Estimated by a model fitted to DFT

PdTe(10-10) on In(110)
functional: estimated r²SCAN+rVV10
work of interfacial separation: 1.16 J/m²

NdCd(110) on Ru2Si(001)
functional: estimated r²SCAN+rVV10
work of interfacial separation: 3.49 J/m²